Estimated by a model fitted to DFT

We ran ML-r²SCAN+rVV10 on ThO$_{2}$ (111) on SrY$_{2}$O$_{4}$ (001) and found that its work of separation (WoS) is 1.06 J/m2.